Machine-learning estimates, not calculations

## cuprite Cu2O, Ca diffusing interstitially, q=+2
surrogate r2SCAN results
migration barrier: 0.55 eV

## wurtzite AlN, vacancy-assisted diffusion of substitutional Cl on N sites, q=-1
ML-estimated r2SCAN results
migration barrier: 5.02 eV

## GeO2 (P42/mnm), Mo migration by the interstitial mechanism, rutile, charge +3
ML-estimated HSE06 results
migration barrier: 1.64 eV

## zircon-type ZrSiO4, vacancy-assisted diffusion of substitutional Te on O sites, q=+2
ML-r2SCAN results
migration barrier: 3.05 eV

## orthorhombic Si2N2O, Co diffusing interstitially, q=+3
surrogate r2SCAN results
migration barrier: 0.68 eV

## hcp Co, vacancy-assisted diffusion of substitutional Br on Co sites
surrogate r2SCAN results
migration barrier: 0.85 eV

## Sc2O3 (Ia-3), Br migration by the interstitial mechanism, bixbyite, charge +3
ML-estimated r2SCAN results
migration barrier: 1.78 eV

## corundum Al2O3, Y diffusing interstitially, q=+1
estimated HSE06 results
migration barrier: 2.38 eV

## diamond-cubic Ge, Mn diffusing interstitially, q=+2
ML-estimated HSE06 results
migration barrier: 0.54 eV

## wurtzite GaN, W diffusing interstitially, q=+1
ML-predicted HSE06 results
migration barrier: 1.33 eV

## polar orthorhombic HfO2, Co diffusing interstitially, q=+2
ML-estimated HSE06 results
migration barrier: 2.86 eV

## 3C-SiC, Ni diffusing interstitially, q=+2
ML-r2SCAN results
migration barrier: 2.79 eV

## zinc blende ZnTe, Ta diffusing interstitially, q=+1
ML-estimated HSE06 results
migration barrier: 1.37 eV

## zinc blende BN, Br diffusing interstitially, q=+1
ML-r2SCAN results
migration barrier: 2.82 eV

## La2O3 (P-3m1), Cl migration by the vacancy mechanism, hexagonal, on O's site, paired with a vacancy of O, charge +1
surrogate r2SCAN results
migration barrier: 2.6 eV

## bcc W, vacancy-assisted diffusion of substitutional Mn on W sites
estimated r2SCAN results
migration barrier: 1.96 eV

## HfZrO4 (Pc), Se migration by the interstitial mechanism, ordered ferroelectric, charge -2
ML-HSE06 results
migration barrier: 1.14 eV

## BeO (P63mc), Au migration by the interstitial mechanism, wurtzite, charge -1
surrogate r2SCAN results
migration barrier: 1.13 eV

## rutile TiO2, vacancy-assisted diffusion of substitutional Cl on O sites, q=+1
estimated HSE06 results
migration barrier: 2.75 eV

## orthorhombic YF3, Sb diffusing interstitially, q=-1
ML-estimated r2SCAN results
migration barrier: 0.61 eV

## ZnO (P63mc), Fe migration by the interstitial mechanism, wurtzite, charge +1
ML-predicted r2SCAN results
migration barrier: 0.47 eV

## rutile SnO2, Br diffusing interstitially, q=+3
estimated r2SCAN results
migration barrier: 1.18 eV

## rhombohedral LaAlO3, Sn diffusing interstitially, q=0
ML-r2SCAN results
migration barrier: 1.02 eV

## zinc blende GaSb, vacancy-assisted diffusion of substitutional Na on Ga sites, q=-1
ML-predicted HSE06 results
migration barrier: 1.92 eV

## Y3Al5O12 (Ia-3d), B migration by the interstitial mechanism, garnet, charge -1
ML-estimated HSE06 results
migration barrier: 1.39 eV

## zinc blende CdTe, vacancy-assisted diffusion of substitutional Se on Te sites, q=+1
ML-predicted r2SCAN results
migration barrier: 1.45 eV

## diamond-cubic Si, vacancy-assisted diffusion of substitutional N on Si sites, q=+1
ML-r2SCAN results
migration barrier: 2.78 eV

## fcc Au, vacancy-assisted diffusion of substitutional In on Au sites
ML-predicted r2SCAN results
migration barrier: 0.89 eV

## ZrO2 (P21/c), Zn migration by the interstitial mechanism, monoclinic, charge +2
estimated r2SCAN results
migration barrier: 2.22 eV

## zinc blende InP, Mo diffusing interstitially, q=0
estimated r2SCAN results
migration barrier: 1.16 eV

## rock salt MgO, P diffusing interstitially, q=+1
surrogate r2SCAN results
migration barrier: 1.46 eV

## bixbyite Y2O3, vacancy-assisted diffusion of substitutional K on Y sites, q=-5
ML-estimated HSE06 results
migration barrier: 2.42 eV